At the ML-r2SCAN with HSE06 band edges level, the As vacancy in tetragonal zinc germanium arsenide (I-42d) (remark: further charges may be stable) shows a (+1/0) defect level above the top of the valence band of 0.17 eV.
According to ML-r2SCAN with HSE06 band edges, a native O interstitial in monoclinic barium molybdate (P21/m) (remark: further charges may be stable) has a (+1/0) defect level above the top of the valence band of 1.37 eV.
According to ML-r2SCAN+rVV10 with HSE06 band edges, a H interstitial defect in tetragonal CdKSb (P4/nmm) (remark: further charges may be stable) has a (+1/0) defect level above the top of the valence band of 0.30 eV.
At the ML-DFT-HSE06 level, the F vacancy in orthorhombic scandium fluoride (Cmcm) (remark: further charges may be stable) shows a (+1/0) defect level above the top of the valence band of 7.61 eV.
According to ML-r2SCAN with HSE06 band edges, F substituting for O in rhombohedral In6TeO12 (R-3) (remark: further charges may be stable) has a (+1/0) defect level above the top of the valence band of 2.87 eV.
According to ML-r2SCAN with HSE06 band edges, a native N interstitial in orthorhombic Ba2Si5N8 (Pmn21) (remark: further charges may be stable) has a (+1/0) defect level above the top of the valence band of 0.88 eV.
At the ML-DFT-HSE06 level, a Ga-on-Sn antisite defect in tetragonal SnGa2CdN4 (I-4) (remark: further charges may be stable) shows a (+1/0) defect level above the top of the valence band of 0.08 eV.
At the ML-r2SCAN+rVV10 with HSE06 band edges level, I on Se's site in InSe (C2/m) (remark: further charges may be stable) shows a (+1/0) defect level above the top of the valence band of 1.57 eV.
According to ML-DFT-HSE06, Ge on Sr's site in Sr2AlTe2N5O6 (P1) (remark: further charges may be stable) has a (+1/0) defect level above the top of the valence band of 0.94 eV.
At the ML-r2SCAN with HSE06 band edges level, a native O interstitial in monoclinic SrFeTe2O6 (C2/c) (remark: further charges may be stable) shows a (+1/0) defect level above the top of the valence band of 0.77 eV.
At the ML-r2SCAN+rVV10 with HSE06 band edges level, Si substituting for Al in orthorhombic AlGaSr2Se5 (Cmc21) (remark: further charges may be stable) shows a (+1/0) defect level above the top of the valence band of 1.21 eV.
At the ML-DFT-HSE06 level, V on In's site in InVO4 (Cmcm) (remark: further charges may be stable) shows a (+1/0) defect level above the top of the valence band of 2.25 eV.
At the ML-DFT-HSE06 level, Ca on Bi's site in Bi2(SO4)3 (P21/c) (remark: further charges may be stable) shows a (+1/0) defect level above the top of the valence band of 0.56 eV.
According to ML-DFT-HSE06, a native O interstitial in tetragonal Ta2Eu2P2O13 (I-4) (remark: further charges may be stable) has a (+1/0) defect level above the top of the valence band of 1.01 eV.
At the ML-DFT-HSE06 level, Si substituting for Al in cubic aluminum arsenide (F-43m) (remark: further charges may be stable) shows a (+1/0) defect level above the top of the valence band of 2.02 eV.
At the ML-DFT-HSE06 level, a native N interstitial in triclinic C11H8N2 (P-1) (remark: further charges may be stable) shows a (+1/0) defect level above the top of the valence band of 0.73 eV.
At the ML-r2SCAN with HSE06 band edges level, Cr on Al's site in ScAlO3 (R-3c) (remark: further charges may be stable) shows a (+1/0) defect level above the top of the valence band of 1.76 eV.
At the ML-r2SCAN+rVV10 with HSE06 band edges level, F on S's site in HfS3 (P21/m) (remark: further charges may be stable) shows a (+1/0) defect level above the top of the valence band of 1.86 eV.
According to ML-r2SCAN with HSE06 band edges, the S vacancy in trigonal HgZn2MgS4 (P-3m1) (remark: further charges may be stable) has a (+1/0) defect level above the top of the valence band of 0.89 eV.
At the ML-r2SCAN with HSE06 band edges level, a native Sn interstitial in rhombohedral VSn7O16 (R-3) (remark: further charges may be stable) shows a (+1/0) defect level above the top of the valence band of 2.54 eV.
According to ML-r2SCAN with HSE06 band edges, F substituting for O in monoclinic Bi2CaO4 (C2/c) (remark: further charges may be stable) has a (+1/0) defect level above the top of the valence band of 3.20 eV.
According to ML-r2SCAN with HSE06 band edges, Gd substituting for Sr in monoclinic tristrontium tungstate (P21/c) (remark: further charges may be stable; 4f levels left out) has a (+1/0) defect level above the top of the valence band of 3.88 eV.
At the ML-DFT-HSE06 level, a H interstitial defect in trigonal CdHoLiP2 (P-3m1) (remark: further charges may be stable; 4f levels left out) shows a (+1/0) defect level above the top of the valence band of 0.80 eV.
According to ML-DFT-HSE06, Ga substituting for O in monoclinic niobium oxynitride (P21/c) (remark: further charges may be stable) has a (+1/0) defect level above the top of the valence band of 2.32 eV.
According to ML-r2SCAN with HSE06 band edges, Se substituting for Sb in cubic RuTaSb (F-43m) (remark: further charges may be stable) has a (+1/0) defect level above the top of the valence band of 1.26 eV.
According to ML-DFT-HSE06, a Se-on-C antisite defect in tetragonal Bi6CuCSe7S4 (I-4) (remark: further charges may be stable) has a (+1/0) defect level above the top of the valence band of 0.38 eV.
At the ML-r2SCAN with HSE06 band edges level, F substituting for O in triclinic Al2O5P (P-1) (remark: further charges may be stable) shows a (+1/0) defect level above the top of the valence band of 4.30 eV.
According to ML-DFT-HSE06, H substituting for O in monoclinic PaKRb2O4 (P2/m) (remark: further charges may be stable) has a (+1/0) defect level above the top of the valence band of 3.41 eV.
According to ML-DFT-HSE06, Sc substituting for Ca in tetragonal Ca5SeO4 (I4/mmm) (remark: further charges may be stable) has a (+1/0) defect level above the top of the valence band of 4.02 eV.
According to ML-DFT-HSE06, N substituting for O in tetragonal silica (I41/amd) (remark: further charges may be stable) has a (+1/0) defect level above the top of the valence band of 1.23 eV.
At the ML-r2SCAN+rVV10 with HSE06 band edges level, Mg on In's site in In4As3P (Pmm2) (remark: further charges may be stable) shows a (+1/0) defect level above the top of the valence band of 0.01 eV.
According to ML-DFT-HSE06, F substituting for O in triclinic Pb3Si2B6O16 (P-1) (remark: further charges may be stable) has a (+1/0) defect level above the top of the valence band of 4.27 eV.